According to ML-r²SCANh, Ca2Sn3O8 (C2/m) (remark: without LO-TO splitting) has a top zone-centre optical mode of 649 1/cm.

At the ML-PBEsol+U, on the structure from r²SCAN+U level, ZnBa₄O₅ (C2/m, monoclinic) shows an electronic part of the relative permittivity (εel) of 4.46.

According to ML-r²SCAN, the crystalline ruthenium carbide/amorphous alumina interface, with 2 interfacial O atoms per nm² (remark: a learned potential made the glass) has an unrelaxed Wad of 2.04 J m⁻².

According to ML-r²SCAN with HSE06's shift, non-crystalline Al–S (11 at.% Al and 89 at.% S) (remark: a learned potential made the glass; this method failed a lab check) has a predicted Tauc gap energy ET of 2.31 eV.

At the ML-r²SCAN level, Zr4OCo2Se (R3m) shows a heat of formation of -1.12 eV/atom.

According to ML-HSE06+SOC, GaSb₀.₅₆₂₅As₀.₄₃₇₅/In₀.₂₅Al₀.₆₂₅Ga₀.₁₂₅As (substrate: GaAs(001)) (remark: this method failed a lab check) has a conduction band discontinuity ΔEc (positive if higher in In₀.₂₅Al₀.₆₂₅Ga₀.₁₂₅As) of 0.05 eV.

According to ML-r²SCAN+rVV10, barium fluoride (110) deposited on potassium cuprate(III) (110), coincidence cell 3 (remark: this method failed a lab check) has a work of interfacial separation of 0.44 J m⁻².

According to ML-r²SCAN, quasi-harmonic to first order, Cu₃Pt₅Li (P3̄1m, trigonal) has a r2SCAN-calculated average linear thermal expansivity at room temperature of 11.4 10⁻⁶/K.

At the ML-r²SCAN+rVV10 level, InCdAgSe₃ (Cm, monoclinic) (at a temperature of 300 K) shows a kL (no isotope scattering) of 0.85 W m⁻¹ K⁻¹.

At the ML-r²SCAN+D3 level, non-crystalline Al–Ge–Te–Se (11 at.% Al, 48 at.% Ge, 20 at.% Te and 21 at.% Se) (remark: a learned potential made the glass) shows a formation energy per atom of -0.15 eV/atom.

At the ML-r²SCAN+rVV10 with HSE06 band edges level, P-3m1 CaCd2P2(0001) on R-3m NaInSe2(01-12) shows a valence band discontinuity ΔEv (positive if higher in CaCd₂P₂) of 1.63 eV.

At the ML-r²SCAN level, the a-SiO₂/a-HfO₂ interface with Sn–Ac oxide interlayer (cation ratio 75:25) (remark: a learned potential made the glass; this method failed a lab check; the HfO2 is largely crystalline) shows a ΔVt of -0.219 V.

At the ML-r²SCAN+rVV10 level, amorphous Ge26Se35S39 (remark: a learned potential made the glass) shows a Young's modulus of 12.8 GPa.

At the ML model of a dielectric-dependent hybrid+SOC level, β-In₀.₅Al₀.₅GaO₃/β-Ga₂O₃ (substrate: β-Ga₂O₃(010)) (remark: this method failed a lab check) shows a conduction band discontinuity ΔEc (positive if higher in β-Ga₂O₃) of 0.11 eV.

At the ML-r²SCAN+rVV10 level, barium fluoride (110) deposited on bismuth niobate (110) (remark: this method failed a lab check) shows a work of interfacial separation of 0.63 J m⁻².

At the ML-r²SCAN with HSE06 band edges level, a native oxygen interstitial in Zn₄CsSb₃O₁₂ (R3, rhombohedral) (under the most favorable growth conditions for the defect) (remark: further charges may be stable) shows a midgap formation energy of 2.89 eV.